Estimated by a model fitted to DFT

[surrogate r2SCAN+rVV10] Ba(110) deposited on Mo-ended Mo₃Si(110) (remark: this method has passed no lab check, and failed one on pairs that react): work of separation = 2.3 J/m²
[surrogate r2SCAN+rVV10] monoclinic HgCdO₂(010)/cubic PbSe(100) junction: work of separation = 0.8 J/m²
[surrogate r2SCAN+rVV10] tetragonal BAsO₄(100)/orthorhombic CaBr₂(010) junction: work of separation = 0.7 J/m²
[surrogate r2SCAN+rVV10] P-4m2 CdZnTe2(100) [zincblende (110)] on P4/nmm LaCuOSe(100): work of separation = 0.5 J/m²
[surrogate r2SCAN+rVV10] loellingite FeAs₂(001)/wurtzite-stannite Cu₂MgSiSe₄(010) junction: work of separation = 0.8 J/m²
[surrogate r2SCAN+rVV10] Co(0001) on Ni2Si(210) (Co2Si structure) (remark: this method has passed no lab check, and failed one on pairs that react): work of separation = 4.4 J/m²
[surrogate r2SCAN+rVV10] hexagonal Zr₅Al₃C(101̄0)/α-Pa(110) junction: work of separation = 3 J/m²
[surrogate r2SCAN+rVV10] cubic TiW(110) [bcc (110)]/tetragonal Cs₂HgO₂(001) junction (remark: this method failed a lab check: work of separation): work of separation = 0.5 J/m²
[surrogate r2SCAN+rVV10] In(101) deposited on LaGaO₃(100) (remark: this method failed a lab check: a work of adhesion's change between two substrates): work of separation = 0.9 J/m²
[surrogate r2SCAN+rVV10] hexagonal TaS₂(0001)/bcc Cr(100) junction: work of separation = 2.2 J/m²
[surrogate r2SCAN+rVV10] half-Heusler VFeSb(100)/cubic Ba₂MgWO₆(100) junction: work of separation = 2 J/m²
[surrogate r2SCAN+rVV10] tetragonal Ti₄O₅(100)/body-centered tetragonal In(101) junction: work of separation = 1.5 J/m²